A fitted model's guesses for possibly hypothetical materials

We ran ML-r2SCAN+U and HSE06 on CoTa2Br6F6 in I-42d and found that its highest infrared intensity among the vibrational modes is 1706 km/mol.
When SnGa2In2Ce6Ca3 in R-3m is calculated with ML-r²SCAN, the visible light transmittance of a 10 nm film is 27.4 %.
When CsAsBrF3 in P-1 is calculated with ML-r2SCAN shifted to the HSE06 gap, the birefringence in the long-wavelength limit is 0.137.
We ran ML-r2SCAN+U+rVV10 on MnNa2Cl5 in Cm and found that its conduction-band density-of-states effective mass is 5.7 m_0.